formula & symmetry & case & method & remark & result \\
\hline
Cd2BeS2Se & #36 & - & ML-r2SCAN+rVV10 & - & hole effective mass mh* 0.99 m0 \\
AlCuIBrCl2 & C2 & (10-1) surface & ML-r2SCAN+rVV10 & - & IP 5.99 eV \\
KRhO4 & #88 & - & ML-r²SCAN & - & bulk modulus B 27.1 GPa \\
KNbO3/BaSnO3 heterojunction, coherently strained to (001)-oriented SrHfO3 & - & - & an ML model of a dielectric-dependent hybrid + spin-orbit coupling & this method failed a lab check & valence band offset of KNbO3 with respect to BaSnO3 0.70 eV \\
C11b TaNi2(110) deposited on chalcopyrite AgGaTe2(101) & - & - & ML-r2SCAN+rVV10 with HSE06 band edges & this method failed a lab check & n-type SBH 0.57 eV \\
VGa3 & #139 & (110) face & ML-RPBE & - & H adsorption energy (RPBE) -0.09 eV \\
amorphous In50Ta32Au18 oxide & - & - & ML-r2SCAN+rVV10 & a learned potential made the glass & elastic modulus 93 GPa \\
SrAl2Te2O2 & #62 & T = 300 K & ML-r2SCAN+rVV10 & - & isotope-pure lattice thermal conductivity (LTC) 2.51 W m⁻¹ K⁻¹ \\
Rh(111) on top of CaSnO3(001) & - & - & ML-r2SCAN+rVV10 with HSE06 band edges & - & n-type SBH 1.06 eV \\
In0.5625Ga0.4375As/In0.3125Al0.6875As on In0.0625Ga0.9375Sb(001) & - & - & ML-HSE06 + spin-orbit coupling & this method failed a lab check & conduction band offset of In0.3125Al0.6875As with respect to In0.5625Ga0.4375As 0.80 eV \\
Hf5BN4 & #12 & (101) face & ML-r²SCAN & - & E_vac − EF 2.72 eV \\
film of VN on Ga2AsP(110) & - & - & ML-r²SCAN & - & interfacial energy 1.08 J/m2 \\